Estimated by a model fitted to DFT

1. orthorhombic Cu2GeTe3(101)/cubic CoSi2(111) junction: ML-predicted r²SCAN+rVV10 separation work 1.57 J/m2
2. trigonal SnS2(0001)/tetragonal Ga2AsP(112) [zincblende (110)] junction: ML-predicted r²SCAN+rVV10 separation work 0.21 J/m2
3. SrO-terminated SrTiO3(001)–Sc(0001) interface: ML-predicted r²SCAN+rVV10 (remark: this method failed a lab check: a work of adhesion's change between two substrates) ideal work of separation (W_sep) 1.67 J/m2
4. I4/mcm V5Si3(110) on P4/mmm CoPt(101): ML-predicted r²SCAN+rVV10 separation work 4.78 J/m2
5. rhombohedral PtCoO2(0001)/cubic K2Se(111) junction: ML-predicted r²SCAN+rVV10 (remark: this method failed a lab check: work of separation) separation work 1.23 J/m2
6. Pm-3m ScRh3(111) on P-6m2 WN(0001): ML-predicted r²SCAN+rVV10 separation work 6.34 J/m2
7. cubic MgAu(110)/hexagonal Pt2Ge(10-11) junction: ML-predicted r²SCAN+rVV10 separation work 2.54 J/m2
8. Pm-3m TaIr3(110) on I4/mmm Mn2Au(001): ML-predicted r²SCAN+rVV10 separation work 4.82 J/m2
9. tetragonal MoSi2(101)/hexagonal NbGe2(0001) junction: ML-predicted r²SCAN+rVV10 separation work 3.09 J/m2
10. V2O5(001)–K(110) interface: ML-predicted r²SCAN+rVV10 (remark: this method failed a lab check: a work of adhesion's change between two substrates) ideal work of separation (W_sep) 1.8 J/m2
11. NaTaO3(010)–Fe(110) interface: ML-predicted r²SCAN+rVV10 (remark: this method failed a lab check: a work of adhesion's change between two substrates) ideal work of separation (W_sep) 0.72 J/m2
12. I4/mmm TaNi2(112) on P6/mmm YCo5(11-21): ML-predicted r²SCAN+rVV10 separation work 5.17 J/m2
13. P-6m2 ZrTe(11-20) on I41/amd YSi2(103): ML-predicted r²SCAN+rVV10 separation work 1.54 J/m2
14. orthorhombic Cr3C(010)/trigonal Ti6O(0001) junction: ML-predicted r²SCAN+rVV10 separation work 5.89 J/m2
15. monoclinic NbSb2(20-1)/tetragonal TaRu(101) junction: ML-predicted r²SCAN+rVV10 separation work 3.16 J/m2
16. cubic ScRh3(110)/W(111) [Im-3m] junction: ML-predicted r²SCAN+rVV10 separation work 5.93 J/m2
17. OsB2(210)–NiAl(110) interface: ML-predicted r²SCAN+rVV10 (remark: this method has passed no lab check, and failed one on pairs that react) ideal work of separation (W_sep) 3.18 J/m2
18. trigonal Ta2C(10-10)/rhombohedral Cr2O3(10-11) junction: ML-predicted r²SCAN+rVV10 (remark: this method failed a lab check: work of separation) separation work 3.84 J/m2
19. tetragonal MgGeP2(001)/cubic AlP(100) junction: ML-predicted r²SCAN+rVV10 separation work 2.79 J/m2
20. Pm-3n Mo3Ge(100) on P4/nmm ZrSiSe(001): ML-predicted r²SCAN+rVV10 separation work 1.67 J/m2
21. Pmn21 WTe2(001) on P-31m Ta2N(11-2-1): ML-predicted r²SCAN+rVV10 separation work 1.21 J/m2
22. cubic CoAl(110)/tetragonal Sn(100) junction: ML-predicted r²SCAN+rVV10 separation work 2.12 J/m2
23. cubic V3Sb(100)/tetragonal Zr3Te(100) junction: ML-predicted r²SCAN+rVV10 separation work 3.25 J/m2
24. Pm-3m TiIr3(100) on I-4 ZnIn2Te4(100): ML-predicted r²SCAN+rVV10 (remark: this method failed a lab check: work of separation) separation work 2.42 J/m2